Crystal  Space group  Case  Theory  Remark  Result
hexagonal KZnP (potassium zinc phosphide)  P6_3/mmc, no. 194  interstitial hydrogen  an ML model of the study of a defect (r2SCAN, against HSE06's band edges)  further charges may be stable  defect formation energy (DFE) with EF at the center of the band gap, under defect-favoring growth conditions 1.45 eV
monoclinic MgV2O6 (magnesium metavanadate)  P2, no. 3  vanadium self-interstitial, at the chemical potential limit most favorable to the defect  ML-r2SCAN with HSE06 band edges  further charges may be stable  energy of defect formation with the Fermi level at the gap centre -0.33 eV
cubic Ba2ZnMoO6 (barium zinc molybdenum oxide)  Fm-3m, no. 225  interstitial phosphorus, at the chemical potential limit most favorable to the defect  ML-r2SCAN with HSE06 band edges  further charges may be stable  energy of defect formation with the Fermi level at the gap centre -0.01 eV
cubic BeSe (beryllium selenide)  F-43m, no. 216  nitrogen-on-selenium substitution, at the chemical potential limit most favorable to the defect  ML-r2SCAN with HSE06 band edges  further charges may be stable  energy of defect formation with the Fermi level at the gap centre 1.18 eV
monoclinic H26C20N7ClO13  P2_1, no. 4  nitrogen vacancy, at the chemical potential limit most favorable to the defect  ML-r2SCAN with HSE06 band edges  further charges may be stable  energy of defect formation with the Fermi level at the gap centre 1.36 eV
Mg2ZnS3  Cc  Cu on Zn's site, in the growth that favours it most  ML-r2SCAN with HSE06 band edges  further charges may be stable  energy of defect formation with the Fermi level at the gap centre 0.33 eV
Ca3Ge2P4  P21/c  O on P's site, in the growth that favours it most  ML-r2SCAN with HSE06 band edges  further charges may be stable  energy of defect formation with the Fermi level at the gap centre 1.69 eV
bixbyite-type bismuth trioxide  -  oxygen vacancy, at the chemical potential limit most favorable to the defect  ML-r2SCAN with HSE06 band edges  further charges may be stable  energy of defect formation with the Fermi level at the gap centre 0.09 eV
triclinic TaPo4Br  P-1, no. 2  interstitial hydrogen, at the chemical potential limit most favorable to the defect  ML-r2SCAN+rVV10 with HSE06 band edges  further charges may be stable  energy of defect formation with the Fermi level at the gap centre 1.13 eV
monoclinic GaCo3O6 (gallium cobalt oxide)  P2_1/c, no. 14  interstitial gold  an ML model of the study of a defect (r2SCAN, against HSE06's band edges)  further charges may be stable  defect formation energy (DFE) with EF at the center of the band gap, under defect-favoring growth conditions 7.28 eV
MgHg3Se4  P-43m  interstitial H  an ML model of the study of a defect (r2SCAN+rVV10, against HSE06's band edges)  further charges may be stable  defect formation energy (DFE) with EF at the center of the band gap, under defect-favoring growth conditions 0.80 eV
monoclinic Sr2P2S6  P2_1/c, no. 14  bromine-on-sulfur substitution, at the chemical potential limit most favorable to the defect  ML-r2SCAN with HSE06 band edges  further charges may be stable  energy of defect formation with the Fermi level at the gap centre 1.57 eV
tetragonal MgGeAs2 (magnesium germanium diarsenide)  I-42d, no. 122  sodium-on-germanium substitution  an ML model of the study of a defect (r2SCAN, against HSE06's band edges)  further charges may be stable  defect formation energy (DFE) with EF at the center of the band gap, under defect-favoring growth conditions 2.55 eV
La4Bi2O9  P1  Te on Bi's site  an ML model of the study of a defect (r2SCAN, against HSE06's band edges)  further charges may be stable  defect formation energy (DFE) with EF at the center of the band gap, under defect-favoring growth conditions 0.74 eV
triclinic Ag3Cu3P2S8  P1, no. 1  iron-on-silver substitution  an ML model of the study of a defect (r2SCAN, against HSE06's band edges)  further charges may be stable  defect formation energy (DFE) with EF at the center of the band gap, under defect-favoring growth conditions 1.04 eV
LaBiCu2O2Se2  P4mm  Mg on Bi's site, in the growth that favours it most  ML-r2SCAN with HSE06 band edges  further charges may be stable  energy of defect formation with the Fermi level at the gap centre 1.00 eV